Crystal	Space group	System	Functional	Remark	Result
amorphous Al62Ti20La13Sr5 oxide	-	-	ML-r2SCAN meta-GGA	a learned potential made the glass	estimated band gap (tail states included) 3.4 eV
Pbcn W$_{2}$C(010) contact on Ia$\bar{3}$ Dy$_{2}$O$_{3}$(110)	-	-	ML-r²SCAN+rVV10 with HSE06 band edges	this method failed a lab check; 4f levels left out	n-type Schottky barrier height 1.4 eV
Co1 Nd2 O1 Sr1	#123	-	ML-r2SCAN meta-GGA	-	Drude plasma frequency 2.8 eV
LiNiRhSn	P4/nmm	-	ML-GGA-PBEsol	-	bulk modulus K 139 GPa
melt-quenched amorphous Ga$_{5}$Si$_{20}$Te$_{66}$S$_{9}$	-	-	ML-r²SCAN+D3	a learned potential made the glass	estimated E$_{gap}$ (excl. tail states) 1.2 eV
β-Ga$_{2}$O$_{3}$/β-Al$_{0.5}$In$_{0.5}$GaO$_{3}$ interface, coherently strained to (001)-oriented β-Al$_{0.5}$Ga$_{1.5}$O$_{3}$	-	-	an ML model of a dielectric-dependent hybrid + SOC	this method failed a lab check	conduction band discontinuity ΔE$_{c}$ (positive if higher in β-Al$_{0.5}$In$_{0.5}$GaO$_{3}$) -0.1 eV
Al2 Mg3 O12 Si3	#60	-	ML-G0W0 with spin-orbit coupling	-	estimated band-gap energy 8.6 eV
melt-quenched amorphous Ge$_{32}$Si$_{13}$S$_{55}$	-	-	ML-r²SCAN+D3	a learned potential made the glass	estimated E$_{gap}$ (excl. tail states) 2.0 eV
Ca2 Cd3 Pt2 Sn1	#8	-	ML-r2SCAN meta-GGA	-	formation energy per atom -0.7 eV atom⁻¹
Al2 Fe1 Mn1 O12 Rh4	#31	-	ML-r²SCAN+U	-	estimated band-gap energy 0.7 eV
YNi$_{3}$ deposited on 6H-SiC(000$\bar{1}$)	-	-	ML-r2SCAN meta-GGA	-	interfacial energy per unit area (γ$_{int}$) 1.1 J m⁻²
YCo3Si2	P6/mmm	(10-10) surface	ML-r2SCAN meta-GGA	-	E$_{ad}$ of H using r²SCAN -1.0 eV